ML estimates (not calculations).

When CsAlS2 (#15) is calculated with ML-r2SCAN+rVV10, the vib. free energy (50 K) is 38.3 meV per atom.